Ti17InS4N4O2 (No. 12) / ML-DFT-r2SCAN / shear modulus G: 95 GPa
amorphous Ge16Se32S52 / ML-DFT-r2SCAN (remark: a learned potential made the glass) / DC dielectric constant: 6.01
amorphous Sn22.2Hf9.4In2O66.3 / ML-r2SCAN+rVV10 (remark: a learned potential made the glass) / mass density ρm: 7.38 g/cc
KLiCr2Ge2S6 (No. 11) / ML-r2SCAN+rVV10 / effective hole mass: 1.46 m_0
Li2Bi2Te5 (Cmcm), (011) surface / ML-r2SCAN+rVV10 / surface energy γ: 0.34 J m-2
ZnSeO3 (Cm) / ML-r2SCAN+rVV10 / bulk elastic modulus: 59 GPa
Ni3Sb4W3O20 (No. 82) / ML-DFT-HSE06 / predicted band gap Eg: 1.62 eV
cesium tin chloride CsSn2Cl7 (No. 11) / ML-r2SCAN+U+rVV10 / effective mass of electrons: 1.38 m_0